Every entry in this file is a machine-learned estimate of what the listed functional would return, not a calculated or measured result. Some random noise has been added.

The table lists the ML-estimated HSE06 association energy for neutral pair from neutral constituents (energy cost of separating the pair) for a pair made of arsenic substituting for oxygen and zirconium substituting for tin (As$_{O}$–Zr$_{Sn}$) in tetragonal tin monoxide as about -0.1 eV.
Turning to the (Sn_Ge–In_Si) defect complex in zinc-blende SiGe (ordered alloy structure), the ML-estimated HSE06 Eb for neutral defects (positive if bound) amounts to about 0.19 eV.
For a copper interstitial complexed with a copper interstitial (Cu_i–Cu_i) in wurtzite beryllia (P6_3mc), the ML-estimated HSE06 complex binding energy for neutral pair from neutral constituents (positive = bound) is about 0.9 eV.
ML-estimated r²SCAN+rVV10 predicts the interfacial work of separation (both surfaces relaxed, impurity retained by the one that binds it more strongly) for Rh(111) on calcite-type CaCO3(10-14) with 3.7 Al atoms per square nanometre trapped beneath the film (remark: this method failed a lab check: a work of adhesion's change between two substrates) to be 0.9 J/m2.
When a film of Cr(110) on rock salt-type VN(110) with a sheet density of 4.2e14 O atoms per cm² at the interface (remark: not checked against measurements) is treated with ML-estimated r2SCAN, the film-substrate work of separation (including relaxation, with the impurity remaining on the surface where it is more stable) is 2.8 J/m2.
With the ML-estimated HSE06 functional, the binding energy (positive if they attract) (between neutral defects) for a defect pair of interstitial N and a Zn substitutional in diamond cubic Si (Fd-3m, #227) works out to about 1.5 eV.
